Within ML-DFT (r2SCAN), Pb16CrZr15O48 (P1) is found to have an optical dielectric constant calculated with r2SCAN of 5.6.

a hexagonal CuS(0001) contact on monoclinic Cu2GeSe3(010) was studied in ML-r2SCAN+rVV10 with HSE06 band edges (remark: this method failed a lab check), where its n-type barrier height equals 0.0 eV.

Within ML-DFT (r2SCAN), BaNa4Si2HgS8 (P63/m) (remark: without LO-TO splitting) is found to have a highest optical phonon frequency at Γ of 572 cm^-1.

Ta3RuNi8Ga4 (Pm-3m) was studied in ML-DFT (r2SCAN), where its modulus of rigidity (G) equals 46 GPa.

a Hf2Mg12ZrMn3P13(021) slab (Cm) was studied in ML-DFT (r2SCAN), where its WF equals 3.7 eV.

Within ML-DFT (r2SCAN), the (101) surface of CaZr4In10Cu (P-421c) is found to have a WF of 4.0 eV.

Within ML-DFT (r2SCAN), a neutral Cd vacancy defect (Vac_Cd) in TlCr5Cd2GaSe8 (P2/m) (Cd-rich) is found to have an E_f of 0.3 eV.

The (11-20) surface of Ta3MoSeS7 (R3m) was studied in ML-RPBE, where its RPBE ΔE_ads(*N) equals -0.1 eV.

AlHfN (I41md) was studied in ML-DFT (r2SCAN), where its predicted VBM–CBM gap equals 0.0 eV.

a Pb(001) coating on diamond-structured C(111) was studied in ML-r2SCAN+rVV10 with HSE06 band edges, where its n-type barrier height equals 3.8 eV.

CaTa4O11 (C2/m) was studied in ML-DFT (r2SCAN), where its heat of formation equals -3.2 eV/atom.

Within ML-r2SCAN with HSE06 band edges, the Si self-interstitial (Si_i) in SrSi4O9 (P321) (remark: further charges may be stable) is found to have a trap level Et − Ev (0/1-) of 5.1 eV.